These calculated values have been blurred a little, so none is exact.

Modelling Te_{Si}-B_{Si} in Si-I with approximate r2SCAN, one finds that the lowest energy found relative to the nearest pair (charge +1, 5.45 Å apart) is 0.2 eV.
With exchange and correlation described by approximate r2SCAN+rVV10 with HSE06 band edges, the valence offset (film less substrate) for a CdZnTe2(001) [zincblende (100)]/InBr(010) junction is 0.22 eV.
Going by approximate r2SCAN+rVV10 with HSE06 band edges, the electron barrier from the lower sheet into the upper for MoSTe on PtSeTe should be about 0.54 eV.
The entry for the Cl impurity in Cu at T = 650 K records the approximate r2SCAN free energy of segregation to grain boundaries as about -1.2 eV.
The short answer is that the approximate HSE06 with spin–orbit coupling electron barrier from the first layer into the second for the InP–In0.625Al0.25Ga0.125As heterointerface, strained to InP (001) is about -0.2 eV.
For diffusion of titanium-site rhenium via titanium vacancies in hcp Ti, we find the approximate r2SCAN activation energy of diffusion to be about 2.81 eV.
This section concerns a Σ = 9 (114) CSL boundary in tungsten (second configuration) doped with Cl interstitially at site 2 and substitutionally at the spacious host site, whose segregation energy per defect in approximate r2SCAN is about -2.81 eV.
In the case of the Mg_{Hf} defect in HfO2 (Pca21, no. 29), the metastable transition level above valence band (-1/-2) from approximate HSE06 is 1.0 eV.
Entry for V_{O}-Ti_{Hf} in HfO2 (Pca21, no. 29): approximate HSE06 metastable transition level below conduction band (0/-1) = about 1.69 eV.
The approximate HSE06 data give the partition energy (inside In0.25Ga0.75As less inside GaAs) for oxygen substituted for arsenic at the interface of In0.25Ga0.75As grown on GaAs(001) (1.56×10¹⁴ per cm²) as -0.4 eV.
Note on a-Ti0.50Si0.50/Si interface model 14 with Sn_Si in plane 4 (site 1, 4 Si in the first shell): segregation energy from the bulk with approximate HSE06 (Ansatz, unrelaxed, k points: 2, spin orbit: False) is -0.34 eV.
Applied to a-Ti0.50Si0.50/Si interface model 17 with As_Si in plane 3 (site 1, 4 Si in the first shell), approximate HSE06 with spin–orbit coupling gives the segregation energy from the bulk as about -0.5 eV.
The approximate r2SCAN+rVV10 number for the work of separation of Bi(0001) on Al-ended Ti3AlC2(0001) (312 MAX structure) is 0.71 J/m².
With approximate PBE0, the transition level above valence band (+2/+1) for Y_{Hf}-Mg_{Hf} in monoclinic HfO2 (P21/c, no. 14) (remark: the host may rearrange around Mg_Hf–Y_Hf(+2); the host may rearrange around Mg_Hf–Y_Hf(+1)) is about 0.72 eV.
The approximate r2SCAN+rVV10 functional places the work of separation for WS2(0001) covered by NiSb(10-11) (remark: this method failed a lab check: work of separation) at 1.1 J/m².
